Machine-learning estimates, not calculations

Q: What does ML-HSE06 give for tin migration by the vacancy mechanism in CdTe in F-43m (zinc-blende, on Cd's site, paired with a vacancy of Cd, charge 0)?
A: The migration energy is 1.5 eV.

Q: What does estimated HSE06 give for interstitial Fe atoms in the 0 charge state in rutile GeO2?
A: The long-range migration barrier is 0.33 eV.

Q: What does estimated r2SCAN give for diffusing I interstitials with charge -1 in CaF2 in Fm-3m (fluorite-type)?
A: The diffusion barrier is 0.92 eV.

Task: estimate the surrogate HSE06 result for Al atom at an interstitial site [-1] in monoclinic ZrO2.
Answer: migration enthalpy 2.07 eV

Task: estimate the surrogate r2SCAN result for interstitial As, q = -1 in SiC in F-43m (3C).
Answer: migration barrier 1.82 eV

Task: estimate the surrogate HSE06 result for Zr(i)^0 in GaP (zinc-blende).
Answer: kinetic barrier to long-range diffusion 1.61 eV